Learned estimates of DFT results for known or invented materials (not calculations).

[ML-DFT (r2SCAN)] SnSiTe3 [P21/c], (011) surface: E_surf = 0.09 J/m2
[ML-DFT (r2SCAN)] rhombohedral YAu3S3 [R-3c, rhombohedral], (11-20) surface plane: E_surf = 0.40 J/m2
[ML-DFT (r2SCAN)] BaAgScSeS2 [P-1], (001) surface: E_surf = 0.49 J/m2
[ML-DFT (r2SCAN)] rhombohedral Ba3TaN3 [R-3, rhombohedral], (11-23) surface plane: E_surf = 0.49 J/m2
[ML-r²SCAN+rVV10] monoclinic YMnInSe3 [P2_1/m, monoclinic], (011) surface plane: E_surf = 0.39 J/m2
[ML-DFT (r2SCAN)] AgGe2 [P2/m], (001) surface: E_surf = 0.63 J/m2
[ML-DFT (r2SCAN)] cubic Nb6RhGa [Pm-3, cubic], (210) surface plane: E_surf = 2.45 J/m2
[ML-r²SCAN+rVV10] cubic CaCdSi [F-43m, cubic], (100) surface plane: E_surf = 0.91 J/m2